Estimated by a model fitted to DFT

- GeO2 (space group P42/mnm), interstitial Al diffusion, rutile, charge +1: ML-estimated r2SCAN energy barrier for diffusion (excluding formation) 1.28 eV
- HfO2 (space group P21/c), S substituting O and migrating via a O vacancy, q = -2, monoclinic: ML-estimated r2SCAN kinetic barrier to long-range diffusion 3.39 eV
- SiC (space group P63mc), Ru on interstitial sites carrying total charge +4, 4H: ML-predicted HSE06 kinetic barrier to long-range diffusion 3.26 eV
- TiO2 (space group P42/mnm), +3 state of interstitial Re, rutile: ML-estimated r2SCAN migration energy 2.13 eV
- C (space group Fd-3m), vacancy-mediated lithium diffusion, diamond-cubic, on C's site, paired with a vacancy of C, charge +1: estimated HSE06 kinetic barrier to long-range diffusion 6.69 eV
- zinc-blende InP, Nb_In–V_In pair [-1]: ML-predicted HSE06 kinetic barrier to long-range diffusion 1.83 eV
- wurtzite BeO, interstitial N atom carrying total charge +3: surrogate r2SCAN migration barrier 2.23 eV
- TiC (space group Fm-3m), vacancy-assisted Lu on C sites (with V_C), rock-salt: ML-predicted r2SCAN activation energy for migration 4.94 eV